However they are worded, all statements below give machine-learned estimates of the named method's results, not calculations or measurements. Some random noise has been added.

The table lists the surrogate HSE06 neutral-pair binding energy (positive when the pair is more stable than its separate neutral parts) for the nearest-neighbour pair of Co on the Si sublattice and Pd occupying one Ge site in SiGe, ordered as zinc blende (the real alloy is random) as 0.52 eV.
Here the pair binding strength (energy by which the neutral pair lies below its separate neutral constituents) for the first-neighbour pair formed by the In vacancy and Hf substituting for Zn in InGaZnO4 (P2/m) is given by surrogate HSE06 as 3.89 eV.
In the case of the Br_O substitutional defect paired with Au substituting for La at nearest-neighbour distance in rhombohedral LaAlO3 (remark: all defects neutral), the defect-defect binding energy from surrogate HSE06 is 5.73 eV.
Method: surrogate r2SCAN; property: relaxed adhesion energy (work per area to split the interface, minimized over which surface keeps the impurity); structure: Sb(0001) on Re-ended ReB2(0001) (rhenium diboride structure) with a sheet density of 4.3e14 F atoms per cm² where the two meet (remark: not checked against measurements); value: about 1.33 J/m2.
Surrogate r2SCAN dopant segregation energy (best interface site relative to the semiconductor interior, negative if the interface is preferred) for interstitial Cl placed at the NbAu2-on-Si(111) interface (remark: an idealized interface): -3.9 eV.
With the surrogate HSE06 functional, the pairing energy (isolated neutral defects minus neutral pair, positive if bound) for one Nb atom in an interstitial position and an extra Cu atom between lattice sites in adjacent positions in the anatase TiO2 lattice works out to about 0.0 eV.
Surrogate HSE06 predicts the pair binding energy (neutral charge states, negative if unbound) for a complex of a single Ru atom replacing Si and Ag substituting for Ge at nearest-neighbour separation in SiGe (F-43m) to be about 0.18 eV.
The surrogate HSE06 data give the pairwise binding energy for S on the O sublattice and one C atom in place of a host Hf atom in adjacent positions in the monoclinic HfO2 lattice (remark: all defects neutral) as 0.9 eV.
We consider the nearest-neighbour pair of an extra N atom between lattice sites and one O atom in place of a host P atom in InP (F-43m), for which the surrogate HSE06 pair stabilization energy (energy saved by combining two neutral defects into a neutral complex) is about 0.9 eV.
We report the surrogate HSE06 defect-pair binding energy for Mg occupying one Si site directly beside Mn at an interstitial site in Si (remark: all defects neutral) as 2.1 eV.
The surrogate HSE06 result for the defect binding energy (pair and separate parts all uncharged, positive means bound) of SiGe, ordered as zinc blende (the real alloy is random) containing the Mn_i defect and N on the Ge sublattice as nearest neighbours is 2.2 eV.
The defect-pair binding energy (all species neutral, positive for attraction) obtained with surrogate HSE06 for a single Ca atom replacing Ti paired with the Fe-on-Ti substitution at nearest-neighbour distance in anatase TiO2 is 0.2 eV.
Next is an interstitial Cr atom held at a vacant site bordered by one Sn in substitutional positions in Ge (remark: all defects neutral), where surrogate HSE06 puts the binding energy of the added interstitial at 2.50 eV.
Method: surrogate r2SCAN; property: segregation energy per atom (most stable interface position minus a position inside the semiconductor); structure: vanadium at an interstitial site at the plane of contact between VNi2 and Ge(001) (remark: an idealized interface); value: -2.7 eV.
In the case of the Rh(111)/MoN(10-11) (δ-MoN structure) interface with Mg at a dose of 1.0e15 cm^-2 (remark: this method has passed no lab check, and failed one on pairs that react), the work of separation (relaxed separated slabs minus the joined interface, per unit area, with the impurity on its preferred side) from surrogate r2SCAN+rVV10 is 3.02 J/m2.
Property: relaxed work of separation; system: Tl(0001)/MgF2(101) (rutile structure) with Si at 1/3 monolayer coverage between film and substrate (remark: this method failed a lab check: a work of adhesion's change between two substrates); surrogate r2SCAN+rVV10 value: 0.27 J/m².
